Machine-learning estimates, not calculations

ML-r2SCAN+rVV10 predicts that P-3m1 CaCd2As2(0001) on P63mc ZnS(0001)A [4H polytype] has a work of separation of 0.35 J m⁻².
ML-r2SCAN+rVV10 predicts that MgAg(110) grown on TaTe$_4$(100) has a work of separation of 0.92 J m⁻².
ML-r2SCAN+rVV10 gives SrF$_2$(110) grown on LiTa$_3$O$_8$(110) a work of separation of 0.31 J m⁻².
ML-r2SCAN+rVV10 gives Ta$_5$Si$_3$(101) grown on Nb$_5$Ge$_3$(101) a work of separation of 5.48 J m⁻².
ML-r2SCAN+rVV10 gives TiC(100) grown on TlI(111) (remark: this method failed a lab check: work of separation) a work of separation of 0.47 J m⁻².
ML-r2SCAN+rVV10 predicts that Pb(001) on SiO2(101) (α-cristobalite structure) (remark: this method failed a lab check: a work of adhesion's change between two substrates) has a work of separation of 0.22 J m⁻².
ML-r2SCAN+rVV10 gives R-3c InBO3(10-11) on R-3c RhF3(01-12) a work of separation of 1.15 J m⁻².
ML-r2SCAN+rVV10 predicts that CuAl$_2$(211) grown on InGaAs$_2$(100) [zincblende (110)] (remark: this method failed a lab check: work of separation) has a work of separation of 1.22 J m⁻².
ML-r2SCAN+rVV10 predicts that BeO(10$\bar{1}$0) grown on AlNbO$_4$(20$\bar{1}$) has a work of separation of 0.56 J m⁻².
ML-r2SCAN+rVV10 gives Cu$_3$AsS$_4$(110) grown on Na$_2$PtO$_2$(010) a work of separation of 0.8 J m⁻².
ML-r2SCAN+rVV10 predicts that Pm-3m SmRh(111) on P4/mmm CuAu(001) has a work of separation of 3.38 J m⁻².
ML-r2SCAN+rVV10 predicts that SiO$_2$(111) (α-cristobalite structure) with a CuZn(110) overlayer (remark: this method failed a lab check: a work of adhesion's change between two substrates) has a work of separation of 0.58 J m⁻².
ML-r2SCAN+rVV10 predicts that Ta$_2$Se(001) grown on PtTe(0001) has a work of separation of 0.47 J m⁻².
ML-r2SCAN+rVV10 gives Co$_2$MnSi(110) grown on AlGaAs$_2$(001) [zincblende (100)] (remark: this method failed a lab check: work of separation) a work of separation of 1.7 J m⁻².
ML-r2SCAN+rVV10 predicts that P63/mmc Nb2GaC(0001) on P63/mmc Ti2AlN(0001) has a work of separation of 5.96 J m⁻².
ML-r2SCAN+rVV10 predicts that TaSb$_2$(10$\bar{1}$) grown on Ru$_7$B$_3$(10$\bar{1}$0) has a work of separation of 2.75 J m⁻².